Estimates, from a fitted model

Columns: ML-estimated bulk modulus B [GPa]; ML-estimated ΔH_f [eV/atom]; ML-estimated Debye temperature Θ_D [K]
Y₀.₁Lu₀.₉Fe₂O₄ 139 -2.40 420
As1 Hg1 Pt5 194 -0.15 210
lutetium hexaboride (LuB₆) 174 -0.41 590
Fe(SbSe2)2 32.1 -0.30 180
FePt0.15Se1.18 41.8 -0.37 210
CuAsTe 53 -0.07 220
Li2Nd0.95Co1.83Bi0.05 46.0 -0.03 220
Ti₃Si₀.₆₂Ge₀.₃₈C₂ 174 -0.90 740
tetragonal Te₀.₉₂Fe₀.₂As₀.₈ (P4/nmm, No. 129) 38.7 -0.10 210
F8 Na2 Rb1 Sb1 25.8 -2.82 260
calcium orthoarsenate (Ca₃(AsO₄)₂) 89 -2.61 450
ScI2 (Fm-3m) 21.2 -1.35 150
Ba1 Ge2 Ni1 O6 86 -2.15 380
manganese(IV) fluoride (MnF₄) 19.3 -2.33 310
In1 S2 52 -0.58 250
AgS4Cu 61 -0.13 290